Within ML-r2SCAN, LaPd3 deposited on ZnS(001) is found to have a γ_int of -0.30 J/m2. ZrAl3 on β-Ga2O3(001) was studied in ML-r2SCAN, where its γ_int equals -1.64 J/m2. Within ML-r2SCAN, TiGa3 deposited on ZnSe(001) is found to have a γ_int of 0.77 J/m2. ZrNi3 on β-Ga2O3(100) was studied in ML-r2SCAN, where its γ_int equals -1.00 J/m2. Within ML-r2SCAN, VZn3 deposited on c-BN(001) is found to have a γ_int of 4.09 J/m2. Within ML-r2SCAN, W2B deposited on c-BN(110) is found to have a γ_int of 4.50 J/m2. Within ML-r2SCAN, LaTe deposited on 4H-SiC(000-1) is found to have a γ_int of 1.92 J/m2. Zr2Ga deposited on GaN(000-1) was studied in ML-r2SCAN, where its γ_int equals -1.50 J/m2. Within ML-r2SCAN, Fe3Si deposited on BP(001) is found to have a γ_int of 2.33 J/m2. Within ML-r2SCAN, ZrOs2 deposited on ZnO(000-1) is found to have a γ_int of -2.64 J/m2. Within ML-r2SCAN, YSi deposited on ZnS(001) is found to have a γ_int of -1.17 J/m2. Ca deposited on GaAs(001) was studied in ML-r2SCAN, where its γ_int equals -3.40 J/m2. Within ML-r2SCAN, Pt3Sn deposited on Si(001) is found to have a γ_int of -1.14 J/m2. Within ML-r2SCAN, K deposited on O-terminated diamond(110) is found to have a γ_int of 0.47 J/m2. Within ML-r2SCAN, Nb3Ir deposited on Si(001), with Pt segregation is found to have a γ_int of 0.19 J/m2. Within ML-r2SCAN, Ti2N on Si(001), with segregated Ti is found to have a γ_int of 0.86 J/m2. Co2Si deposited on CdTe(110) was studied in ML-r2SCAN, where its γ_int equals 1.60 J/m2. Ta5B6 deposited on InAlP2(001) was studied in ML-r2SCAN, where its γ_int equals 1.44 J/m2. α-FeSi2 deposited on CdSe(0001) was studied in ML-r2SCAN, where its γ_int equals 1.64 J/m2. Within ML-r2SCAN, Ti4P3 deposited on AlN(10-10) is found to have a γ_int of 2.14 J/m2. Ti4P3 deposited on SiGe(110) was studied in ML-r2SCAN, where its γ_int equals 1.19 J/m2. Within ML-r2SCAN, ZrN on ZnS(110) is found to have a γ_int of 0.98 J/m2. Within ML-r2SCAN, ScB12 on InP(001) is found to have a γ_int of 1.36 J/m2. CaGe deposited on In2AsP(110) was studied in ML-r2SCAN, where its γ_int equals -0.30 J/m2. Ta2B on ZnSe(001) was studied in ML-r2SCAN, where its γ_int equals 1.29 J/m2. Within ML-r2SCAN, Ni3B deposited on O-terminated diamond(110) is found to have a γ_int of 0.45 J/m2. Within ML-r2SCAN, Ni2B deposited on Ge(110) is found to have a γ_int of 0.95 J/m2. MgCu2 on Ga2AsP(001) was studied in ML-r2SCAN, where its γ_int equals 0.54 J/m2. CuS2 deposited on Ge(111) was studied in ML-r2SCAN, where its γ_int equals -0.14 J/m2. Cu2As deposited on AlAs(110) was studied in ML-r2SCAN, where its γ_int equals 0.69 J/m2. TiP deposited on AlN(0001) was studied in ML-r2SCAN, where its γ_int equals 2.16 J/m2. Within ML-r2SCAN, Pd5In3 deposited on α-Ga2O3(0001) is found to have a γ_int of 1.47 J/m2.